ML-r²SCAN shifted to the HSE06 gap predicts that barium tellurite (BaTeO₃) [P2₁/m] has an Abbe value of 24.6. ML-r²SCAN+U shifted to the HSE06 gap gives K₄Ni₅(PO₄)₂(P₂O₇)₂ [P2₁/c] an Abbe value of 61.5. ML-r²SCAN+U shifted to the HSE06 gap gives Na₂NpCl₆ [Fm-3m] an Abbe value of 32.1. ML-r²SCAN shifted to the HSE06 gap predicts that CaMg(OH)₄ [I4₁/acd] has an Abbe value of 61.7.